Rough figures, taken from calculations and perturbed at random.

Entry for β-AlIn0.5Ga0.5O3/β-Al0.5Ga1.5O3 on β-AlIn0.25Ga0.75O3(−201): approximate dielectric-dependent hybrid with spin–orbit coupling electron barrier from the first layer into the second = 0.05 eV.
The table lists the approximate r2SCAN+rVV10 with HSE06 band edges conduction offset (film less substrate) for sulvanite-type Cu$_{3}$TaTe$_{4}$(100) on NaCl-type KH(100) as about -2.15 eV.
[approximate r2SCAN+rVV10 with HSE06 band edges] The valence offset (film less substrate) for rhombohedral RbLaS₂(101̄4)/cubic BeSe(110) is about 0.00 eV.
The approximate DFT (r2SCAN) functional places the lowest energy found relative to the nearest pair (charge 0, 3.74 Å apart) for a substitutional C impurity at the N site paired with a substitutional Si impurity at the Ga site ($\mathrm{C_{N}}$–$\mathrm{Si_{Ga}}$) in wurtzite GaN (P6$_{3}$mc, hexagonal) at about 0.4 eV.
The approximate hybrid DFT (HSE06) number for the metastable transition level below conduction band (+1/0) of a substitutional C impurity at the O site paired with a substitutional Si impurity at the Hf site ($\mathrm{C_{O}}$–$\mathrm{Si_{Hf}}$) in monoclinic HfO$_{2}$ is about 1.53 eV.
Approximate DFT (r2SCAN) predicts the segregation energy (from the interior of GaAs) for the In$_{0.5}$Ga$_{0.5}$P/GaAs(001) heterojunction with an interfacial H interstitial (1.56×10¹⁴/cm²) to be -0.19 eV.
We consider Rh-vacancy-assisted migration of Rh-site Ag in fcc Rh, for which the approximate DFT (r2SCAN) activation energy of diffusion is about 3.16 eV.
Approximate hybrid DFT (HSE06) | Sr on Hf's site next to Y on Hf's site in HfZrO4 (Pc, an ordered alloy) | binding energy (positive if they attract) (between neutral defects) | about 0.5 eV
In approximate r2SCAN+rVV10 with HSE06 band edges, the conduction offset (film less substrate) associated with P63mc BeO(10-10) on P63/mmc SrAgP(10-10) is 3.92 eV.
For reference, the approximate r2SCAN+rVV10 with HSE06 band edges hole barrier for a rutile-type IrO$_{2}$(101) contact to orthorhombic Al$_{4}$CO$_{4}$(010) (remark: this method failed a lab check: a barrier's change between two metals on one substrate) is 3.42 eV.
In approximate hybrid DFT (HSE06), the binding energy (positive if they attract) (Ga_Si(-1) + v_Si(+2) → Ga_Si–v_Si(+1)) associated with a Ga substitutional paired with a lattice vacancy ($\mathrm{Ga_{Si}}$–$\mathrm{V_{Si}}$) in diamond cubic Si (Fd$\bar{3}$m, cubic) is about 1.69 eV.
For reference, the approximate hybrid DFT (HSE06) metastable transition level below conduction band (+3/+2) for a substitutional In impurity at the Sn site paired with a substitutional N impurity at the O site ($\mathrm{In_{Sn}}$–$\mathrm{N_{O}}$) in rutile SnO$_{2}$ (P4$_{2}$/mnm, tetragonal) is 1.4 eV.
Here the electron barrier for Fm-3m ZrN(100) on P-3m1 Cs2PtC2(11-20) (remark: this method failed a lab check: a barrier's change between two metals on one substrate) is given by approximate r2SCAN+rVV10 with HSE06 band edges as 0.01 eV.
If approximate DFT (r2SCAN) is used for Se in place of As at the interface of In0.5Al0.5As on In0.5Ga0.5As(001) (1.44×10¹⁴ per cm²), the resulting segregation energy (from the interior of In0.5Ga0.5As) is 0.0 eV.
In this work, the segregation energy (from the interior of Si) for Bi replacing Ge or Si at the interface between Si$_{0.75}$Ge$_{0.25}$ and the Si(110) substrate (1.19×10¹⁴/cm²) (remark: the alloy is an ordered stand-in) at the approximate DFT (r2SCAN) level is about -0.13 eV.
For P in a void of the film (site 1, with 1 Ti, 2 Ge and 4 Si as neighbours) at a contact of amorphous Ti0.50(Si,Ge)0.50 on Si0.5Ge0.5, sample 14, we find the approximate r2SCAN (VASP, relaxed, cells: 2) segregation energy from the bulk to be about 1.04 eV.
The approximate DFT (r2SCAN) prediction for the migration barrier (in all three dimensions) of Al migration by the vacancy mechanism in CaF2 (Fm-3m, fluorite-type, on Ca's site, paired with a vacancy of Ca, charge -1) is 1.80 eV.
